ML estimates for materials that may not exist (not first-principles results)

ML-r²SCAN run on cubic intermetallic Zr6CuZn [Pm-3] finished: plasma energy ħω_p = 3.49 eV
ML-r²SCAN run on cubic CuIrGeSi [F-43m] finished: plasma energy ħω_p = 5.59 eV